Task: estimate the ML-DFT-r2SCAN result for Ra2CdN2 (I4/mmm).
Answer: average electron effective mass 0.53 mₑ

Q: What does ML-r²SCAN+rVV10 give for Tl4PaSe4 (#12)?
A: The average electron effective mass is 1.36 mₑ.

Q: What does ML-r²SCAN+rVV10 give for Rb3Sr2AuSe4 (#69)?
A: The average electron effective mass is 0.38 mₑ.

Q: What does ML-r²SCAN+rVV10 give for Ba2Na3CdP3 (#2)?
A: The average electron effective mass is 0.50 mₑ.

Q: What does ML-r²SCAN+rVV10 give for SbS2Br2 (P-1)?
A: The average electron effective mass is 1.16 mₑ.

Task: estimate the ML-r²SCAN+rVV10 result for molybdenum triselenide (#1).
Answer: average electron effective mass 0.90 mₑ

Q: What does ML-r²SCAN+rVV10 give for VHSe2 (#160)?
A: The average electron effective mass is 0.92 mₑ.

Task: estimate the ML-r²SCAN+U result for BiMn(BO3)2 (#2).
Answer: average electron effective mass 3.1 mₑ

Q: What does ML-DFT-r2SCAN give for K3La(AsO4)2 (P21)?
A: The average electron effective mass is 0.54 mₑ.

Task: estimate the ML-r²SCAN+U result for P2ZnVO6 (#14).
Answer: average electron effective mass 0.63 mₑ

Task: estimate the ML-DFT-r2SCAN result for RbInGa2F8 (#59).
Answer: average electron effective mass 0.85 mₑ

Q: What does ML-r²SCAN+rVV10 give for C8H12MnN10O2 (#2)?
A: The average electron effective mass is 7.5 mₑ.